# Learned estimates of DFT results (not first-principles results)

When melt-quenched amorphous Si–Al–Zr–O (22.2 at.% Si, 8.3 at.% Al, 4.2 at.% Zr and 65.3 at.% O) is calculated with ML-r2SCAN+rVV10 (remark: a learned potential made the glass), the modulus of elasticity in tension is 76 GPa.
When amorphous Ag93Sr7 oxide is calculated with ML-r2SCAN+rVV10 (remark: a learned potential made the glass), the modulus of elasticity in tension is 55 GPa.
When amorphous Al94N6 at 2.503 g/cm³ is calculated with ML-r2SCAN+rVV10 (remark: a learned potential made the glass), the modulus of elasticity in tension is 115 GPa.
We ran ML-r2SCAN+rVV10 on melt-quenched amorphous Si–Al–Ca–O–N (17.1 at.% Si, 12.6 at.% Al, 11 at.% Ca, 49.8 at.% O and 9.5 at.% N) (remark: a learned potential made the glass) and found that its modulus of elasticity in tension is 100 GPa.